ML estimates (not first-principles results).

At the ML-r2SCAN with HSE06 band edges level, F on the O site (F(O)) in AlNbO4 (C2/m) (Δμ at the growth limit of lowest defect ΔH_f) (remark: further charges may be stable) shows a formation energy for E_F in the middle of the band gap of -0.64 eV. At the ML-r2SCAN with HSE06 band edges level, a vacant Se site (Va(Se)) in Ag3InAl2Se6 (C2) (Δμ at the growth limit of lowest defect ΔH_f) (remark: further charges may be stable) shows a formation energy for E_F in the middle of the band gap of 1.73 eV. At the ML-r2SCAN with HSE06 band edges level, a Li interstitial (Li(i)) in Li2Se (I4/mmm) (Δμ at the growth limit of lowest defect ΔH_f) (remark: further charges may be stable) shows a formation energy for E_F in the middle of the band gap of -0.03 eV. According to an ML model of the study of a defect (r2SCAN+rVV10, against HSE06's band edges, with one trapped carrier's self-interaction removed), Rb on the Pb site (Rb(Pb)) in PbSn2I6 (P-31m) (remark: further charges may be stable) has a ΔE_f of the defect at midgap under optimal growth conditions for its formation of 0.15 eV. According to ML-r2SCAN+rVV10 with HSE06 band edges, La on the Hg site (La(Hg)) in MgHgGe2As4 (P1) (Δμ at the growth limit of lowest defect ΔH_f) (remark: further charges may be stable) has a formation energy for E_F in the middle of the band gap of 1.96 eV. According to ML-r2SCAN+rVV10 with HSE06 band edges, a S interstitial (S(i)) in SnSeS (P3m1) (Δμ at the growth limit of lowest defect ΔH_f) (remark: further charges may be stable) has a formation energy for E_F in the middle of the band gap of 1.11 eV. According to ML-r2SCAN+rVV10 with HSE06 band edges, Mg on the Ga site (Mg(Ga)) in Ga3AlSb4 (P-43m) (Δμ at the growth limit of lowest defect ΔH_f) (remark: further charges may be stable) has a formation energy for E_F in the middle of the band gap of 0.33 eV. According to an ML model of the study of a defect (r2SCAN+rVV10, against HSE06's band edges, with one trapped carrier's self-interaction removed), Gd on the Cd site (Gd(Cd)) in Cd4TeSe3 (Pmm2) (remark: further charges may be stable) has a ΔE_f of the defect at midgap under optimal growth conditions for its formation of 0.56 eV. At the ML-r2SCAN with HSE06 band edges level, a Si-on-S antisite (Si(S)) in Sr2SiS4 (Pnma) (Δμ at the growth limit of lowest defect ΔH_f) (remark: further charges may be stable) shows a formation energy for E_F in the middle of the band gap of 3.56 eV. At the ML-r2SCAN+rVV10 with HSE06 band edges level, Te on the Al site (Te(Al)) in AlAs (P63mc) (Δμ at the growth limit of lowest defect ΔH_f) (remark: further charges may be stable) shows a formation energy for E_F in the middle of the band gap of 2.44 eV. At the ML-r2SCAN with HSE06 band edges level, Ta on the vanadium site (Ta(V)) in Ba2V2O7 (Cmc21) (Δμ at the growth limit of lowest defect ΔH_f) (remark: further charges may be stable) shows a formation energy for E_F in the middle of the band gap of 0.50 eV. At the ML model of the study of a defect (r2SCAN, against HSE06's band edges, with one trapped carrier's self-interaction removed) level, B on the Zn site in ZnSe (P6_3mc) (remark: further charges may be stable) shows a ΔE_f of the defect at midgap under optimal growth conditions for its formation of 1.23 eV. At the ML-r2SCAN+rVV10 with HSE06 band edges level, a Se interstitial (Se(i)) in IrMoSe4 (Cmm2) (Δμ at the growth limit of lowest defect ΔH_f) (remark: further charges may be stable) shows a formation energy for E_F in the middle of the band gap of 2.54 eV. At the ML-r2SCAN+rVV10 with HSE06 band edges level, Co on the In site (Co(In)) in Ag2In2TeSe3 (C2) (Δμ at the growth limit of lowest defect ΔH_f) (remark: further charges may be stable) shows a formation energy for E_F in the middle of the band gap of 0.79 eV. At the ML model of the study of a defect (r2SCAN, against HSE06's band edges) level, S on Pt's site in Pt(SO4)2 (P21/c) (remark: further charges may be stable) shows a ΔE_f of the defect at midgap under optimal growth conditions for its formation of 1.40 eV. At the ML-r2SCAN with HSE06 band edges level, C on P's site in CuIn3P2S2 (C2) (in the growth that favours it most) (remark: further charges may be stable) shows a formation energy for E_F in the middle of the band gap of 2.57 eV. At the ML-r2SCAN with HSE06 band edges level, Sb on Sn's site in SnAs2O7 (P21) (in the growth that favours it most) (remark: further charges may be stable) shows a formation energy for E_F in the middle of the band gap of -0.59 eV. At the ML-r2SCAN with HSE06 band edges level, N vacancy in LiBe4BN4 (R-3m) (in the growth that favours it most) (remark: further charges may be stable) shows a formation energy for E_F in the middle of the band gap of 1.32 eV. At the ML model of the study of a defect (r2SCAN+rVV10, against HSE06's band edges) level, O vacancy in Ba4Pt2ZrTiO12 (R-3m) (remark: further charges may be stable) shows a ΔE_f of the defect at midgap under optimal growth conditions for its formation of 1.94 eV. According to ML-r2SCAN with HSE06 band edges, a vacant S site (Va(S)) in ZnAl2S4 (P1) (Δμ at the growth limit of lowest defect ΔH_f) (remark: further charges may be stable) has a formation energy for E_F in the middle of the band gap of 1.97 eV. According to ML-r2SCAN with HSE06 band edges, Tm on the Ca site (Tm(Ca)) in CaGaO(BO3) (Ccc2) (Δμ at the growth limit of lowest defect ΔH_f) (remark: further charges may be stable) has a formation energy for E_F in the middle of the band gap of -0.30 eV. At the ML model of the study of a defect (r2SCAN, against HSE06's band edges) level, a Na interstitial (Na(i)) in ScGa7N8 (Cm) (remark: further charges may be stable) shows a ΔE_f of the defect at midgap under optimal growth conditions for its formation of 2.61 eV. At the ML-r2SCAN+rVV10 with HSE06 band edges level, F on the Te site (F(Te)) in ZnTe (Δμ at the growth limit of lowest defect ΔH_f) (remark: further charges may be stable) shows a formation energy for E_F in the middle of the band gap of 1.96 eV. According to ML-r2SCAN with HSE06 band edges, a vacant S site (Va(S)) in Cd3BeS8 (R3) (Δμ at the growth limit of lowest defect ΔH_f) (remark: further charges may be stable) has a formation energy for E_F in the middle of the band gap of 0.54 eV.